ML estimates for known or invented materials.

According to ML-r2SCAN+rVV10 with HSE06 band edges, Y substituting for La in LaPS4 in I41/acd (Δμ at the growth limit of lowest defect ΔHf) (remark: further charges may be stable) has a formation energy with Fermi level in mid gap of 0.09 eV.

According to ML-r2SCAN with HSE06 band edges, Pd in an interstitial position in Cu2Ga2SeS3 in C2 (Δμ at the growth limit of lowest defect ΔHf) (remark: further charges may be stable) has a formation energy with Fermi level in mid gap of 1.81 eV.

According to an ML model of the study of a defect (r2SCAN, against HSE06's band edges), P substituting for Mo in Na6MnSiAg6Mo2O16 in P-1 (remark: further charges may be stable) has a defect's formation energy in mid-gap, under the growth that favours it of 1.19 eV.

At the ML-r2SCAN with HSE06 band edges level, a vacant Cu site in SrCaCuF6 in P4122 (Δμ at the growth limit of lowest defect ΔHf) (remark: further charges may be stable) shows a formation energy with Fermi level in mid gap of 1.25 eV.

At the ML-r2SCAN+rVV10 with HSE06 band edges level, Cu in an interstitial position in FrLiNpTlTe3 in Pnma (Δμ at the growth limit of lowest defect ΔHf) (remark: further charges may be stable) shows a formation energy with Fermi level in mid gap of 0.96 eV.

According to an ML model of the study of a defect (r2SCAN, against HSE06's band edges), C in an interstitial position in La3Ga5O12 in Ia-3d (remark: further charges may be stable) has a defect's formation energy in mid-gap, under the growth that favours it of 3.29 eV.

At the ML-r2SCAN with HSE06 band edges level, Nb substituting for Mo in orthorhombic Al2Mo3O12 (Δμ at the growth limit of lowest defect ΔHf) (remark: further charges may be stable) shows a formation energy with Fermi level in mid gap of 2.24 eV.

According to ML-r2SCAN with HSE06 band edges, In substituting for Cd in Cd2(SO4)(OH)2 in C2/c (Δμ at the growth limit of lowest defect ΔHf) (remark: further charges may be stable) has a formation energy with Fermi level in mid gap of -0.21 eV.

According to ML-r2SCAN with HSE06 band edges, the O self-interstitial in ScSbO4 in Cmcm (Δμ at the growth limit of lowest defect ΔHf) (remark: further charges may be stable) has a formation energy with Fermi level in mid gap of 2.95 eV.

At the ML model of the study of a defect (r2SCAN, against HSE06's band edges) level, Br substituting for S in MgBe2S3 in Cc (remark: further charges may be stable) shows a defect's formation energy in mid-gap, under the growth that favours it of 0.36 eV.

According to ML-r2SCAN with HSE06 band edges, interstitial Pt in AgHg2BS4 in Pmn21 (in the growth that favours it most) (remark: further charges may be stable) has a formation energy with Fermi level in mid gap of 1.85 eV.

According to ML-r2SCAN with HSE06 band edges, Al on Hf's site in HfO2 in Pca21 (in the growth that favours it most) (remark: further charges may be stable) has a formation energy with Fermi level in mid gap of 0.87 eV.